Properties predicted by machine learning for known or invented materials (not simulated directly).

With ML-r2SCAN meta-GGA, we obtain for As2Pd8Pt (No. 71) an estimated band gap of 0.0 eV.
Calculations on Ag3F12LiRb2 (No. 148) with ML-r2SCAN meta-GGA yield an electron effective mass of 15 m_e.
With ML-r²SCAN+rVV10, we obtain for the (110) surface of Bi2Sn3Se6 (C2/m) a surface energy of 0.3 J/m2.
With ML-r²SCAN+rVV10, we obtain for Tl(0001) on top of WB(110) (α-MoB type) (remark: this method failed a lab check) a work of separation of 1.4 J/m².
Calculations on InLaO (No. 160) with ML-r2SCAN meta-GGA yield a resistivity at 300 K of 77 μΩ cm.
Calculations on O3SnTi (No. 99) with ML-r2SCAN meta-GGA yield a mean linear thermal expansion at 300 K of 7 ppm/K.
Calculations on Cl9K3Sc2 (No. 167) with ML-r²SCAN and r²SCAN+rVV10 yield an electronic permittivity of 2.9.
Calculations on Fe4Pd4PrRh5 (No. 217) with ML-r2SCAN meta-GGA yield a plasma frequency of 3.0 eV.
Calculations on the (111) surface of Ta2NO7F (Cmmm) (from the bulk band edges) with ML-r2SCAN meta-GGA yield an ionization potential of 8.3 eV.
Calculations on interstitial oxygen (O_i) in GeO2 (No. 15) with ML-r²SCAN with HSE06 band edges (remark: further charges may be stable) yield a transition level above valence band (+1/0) of 1.6 eV.
Calculations on Li2O4PdSi (No. 31) with ML-r²SCAN+U and HSE06 yield a static dielectric constant of 7.
With ML-r2SCAN meta-GGA, we obtain for Ge12Sb24S64 glass (remark: a learned potential made the glass) a static dielectric constant of 13.
Calculations on C10H8SiN2O6V2 (No. 2) with ML-r²SCAN+rVV10 yield an electron effective mass of 14 m_e.
With ML-r2SCAN meta-GGA, we obtain for V3In4Co3Te12Rh10 (Cm) a plasma frequency of 1.1 eV.
Calculations on (GeO2)0.907(Al2O3)0.093 glass with ML-r²SCAN+rVV10 (remark: a learned potential made the glass) yield a density of 3.6 g/cm³.
Calculations on RbZnAlAs2 (Cmme) (at 300 K) with ML-r²SCAN+rVV10 yield an isotopically pure lattice thermal conductivity of 2.2 W/(m K).
Calculations on AuHfInO5 (No. 19) (at 300 K) with ML-r2SCAN meta-GGA yield an isotopically pure lattice thermal conductivity of 3 W/(m K).
With ML-r2SCAN meta-GGA, we obtain for Li4NaRbS12Sc6 (No. 2) a bulk modulus of 52 GPa.
With ML-r²SCAN+rVV10 with HSE06 band edges, we obtain for a TbMg(110)/ZnSnSb2(110) Schottky contact (remark: this method failed a lab check; 4f levels left out) an electron barrier of 0.2 eV.
Calculations on BiIBr4 (C2/c) with ML-r²SCAN+rVV10 yield an electron effective mass of 2.0 m_e.
With ML-r2SCAN meta-GGA, we obtain for the HfLiO6SbSr(110) surface (No. 216) an ionization potential of 6.5 eV.
With ML-r²SCAN+rVV10 with HSE06 band edges, we obtain for an oxygen dopant on a tellurium site (O_Te) in BaCuTe3Y (No. 63) (remark: further charges may be stable) a transition level above valence band (0/-1) of 1.4 eV.
Calculations on the CuPSiZr(113) surface (No. 129) with ML-r2SCAN meta-GGA yield a surface energy of 1.6 J/m2.
Calculations on AlInSeTe (No. 160) with ML-r2SCAN meta-GGA yield a bulk modulus of 17 GPa.